Estimates, from a fitted model

At 300 K, calcium dioxide has an ML-estimated energy of formation of -2.26 eV per atom.
At 300 K, Li2Zn(CO3)2 (R-3, No. 148) has an ML-estimated lattice constant c of 14.59 Å.
At 300 K, Si2PrP2 (P4/nmm) has an ML-estimated Debye temperature θ_D of 405 K.
At 300 K, Co2C3 (I-43d, No. 220) has an ML-estimated workfunction of 5.78 electronvolts.
At 300 K, LaHoGe has an ML-estimated bulk modulus of 58 GPa.
At 300 K, Pr4O3N2 (C2/c, No. 15) has an ML-estimated band gap of 1.9 electron volts.
At 300 K, Zr0.7Hf0.3SiO4 (I41/amd, No. 141) has an ML-estimated band gap of 7.8 electron volts.
At 300 K, Sm2Fe0.5GeB1.5O8 (Pbcn, No. 60) has an ML-estimated band gap of 3.0 electron volts.